Machine-learning estimates for real and hypothetical materials:

[ML-r²SCAN+rVV10] amorphous As63W37 oxide (remark: a learned potential made the glass): density ρ = 4.77 g/cm³
[ML-r2SCAN meta-GGA] Cu4Ag3Au2 (C2/m), (010) surface plane: electron work function = 4.54 eV
[ML-r²SCAN+rVV10] monolayer PtS2 on WSi2(110): work of separation without relaxation = 1.43 J/m2
[ML-r²SCAN+rVV10 with HSE06 band edges] CaI2(0001)/Al4SiC4(10-10): valence band offset ΔEv (positive if lower in the substrate) = -2.43 eV